Surrogate-model predictions

zinc-blende InP (F-43m), Be on In's site next to Nb on In's site; ML-HSE06; E_B (neutral): 1.32 eV
monoclinic HfO2 (P21/c), nearest-neighbor pair of substitutional Ta on the Hf sublattice and Ag in place of one Hf atom; ML-predicted HSE06 (remark: shallow levels aren't counted); 0/-1 ionization level above the VBM: 1.5 eV
4H-SiC, As on C's site next to Pt on C's site; ML-HSE06 (remark: shallow levels aren't counted); transition level above valence band (0/-1): 2.58 eV
wurtzite AlN, Li_Al-Nb_Al complex; ML-estimated HSE06 (remark: shallow levels aren't counted); transition level above valence band (0/-1): 4.03 eV
SiGe, ordered as zinc blende (the real alloy is random), single Lu atom replacing Ge next to one Ca atom in place of a host Si atom; estimated HSE06; binding energy with the Fermi level at the valence band's top: 1.16 eV
orthorhombic Si2N2O, oxygen replacing a nitrogen atom beside chlorine substituting for oxygen; ML-predicted HSE06; fixed-charge binding energy for Cl_O(-1) + O_N(-1) → Cl_O–O_N(-2): 0.42 eV
cubic Sc2O3, F on O's site next to interstitial Fe; ML-HSE06; binding energy (positive if they attract) (F_O(+1) + Fe_i(0) → F_O–Fe_i(+1)): 0.26 eV
tungstenite (WS2) (P63/mmc), Al at a W site paired with Ti replacing a W atom; estimated HSE06; E_B (neutral): 0.14 eV